Machine-learning estimates, not calculations

Crystal & System & Functional & Remark & Result \\
\hline
zinc-blende AlAs & La-on-Al substitution with a single As vacancy as its nearest neighbour & ML-estimated HSE06 & shallow levels aren't counted & ε(0/-1) referenced to the valence band edge 1.3 eV \\
rhombohedral LaAlO3 & Cd on La's site next to Ga on O's site & surrogate HSE06 & - & binding energy (positive if they attract) (Cd_La(-1) + Ga_O(-2) → Cd_La–Ga_O(-3)) 0.47 eV \\